Provenance: each value below was estimated by a machine-learned model emulating the named method, and none was calculated or measured. Some random noise has been added.

Q: What is the ML-DFT-r2SCAN film-substrate work of separation (including relaxation, with the impurity remaining on the surface where it is more stable) for TaN-terminated ditantalum nitride (112̄1) covered first with fluorine at a dose of 8.8e14 cm^-2 and then with titanium nitride (001) (remark: not checked against measurements)? A: 0.6 J m-2.
Here the work of adhesion (energy per area to part the interface into relaxed surfaces, leaving the impurity where the energy is lower) for a layer of tin(100) on a substrate of tantalum disilicide (101̄1) with 8.1e14 chromium atoms per square centimetre sandwiched between them (remark: this method has passed no lab check, and failed one on pairs that react) is given by ML-r2SCAN+rVV10 as about 2.30 J m-2.
The ML-r2SCAN+rVV10 functional places the separation energy per unit area (after relaxation, impurity kept on the side that minimizes the energy) for silver(111)/W-terminated tungsten carbide (0001) with 9.8 oxygen atoms per square nanometre between film and substrate (remark: this method has passed no lab check, and failed one on pairs that react) at 0.8 J m-2.
We report the ML-DFT-r2SCAN work of separation (relaxed, with the impurity staying on whichever surface gives the lower energy) for silver(001) on hafnium monosilicide (111) with boron impurities at 4.1e14 cm⁻² trapped beneath the film (remark: not checked against measurements) as 2.2 J m-2.
The entry for silver(111) on vanadium disilicide (112̄1) with aluminum impurities at 1.9e14 cm⁻² between them (remark: this method has passed no lab check, and failed one on pairs that react) records the ML-r2SCAN+rVV10 film-substrate work of separation (including relaxation, with the impurity remaining on the surface where it is more stable) as 2.0 J m-2.
Estimated relaxed work of separation (cost per unit area of detaching the film, with the impurity on the more favourable face) for the gold(111)/Ti-terminated titanium diboride (0001) interface after the addition of 12.6 atoms of sulfur per square nanometre (remark: this method has passed no lab check, and failed one on pairs that react) (ML-r2SCAN+rVV10): about 0.96 J m-2.
With ML-r2SCAN+rVV10, the relaxed interfacial work of separation for a layer of tantalum(110) on a substrate of dinickel silicide (100) with oxygen at 10.3 atoms per nm² sandwiched between them (remark: this method has passed no lab check, and failed one on pairs that react) is about 1.0 J m-2.
